Predictions of a model fitted to DFT (not calculations)

With ML-r2SCAN, we obtain for amorphous 90Al<sub>2</sub>O<sub>3</sub>–10Nb<sub>2</sub>O<sub>5</sub> (mol%) (remark: a learned potential made the glass) a static relative permittivity ε<sub>r</sub> of 10. Calculations on amorphous Hf53Y30Si17 oxide with ML-r2SCAN (remark: a learned potential made the glass) yield a static relative permittivity ε<sub>r</sub> of 16.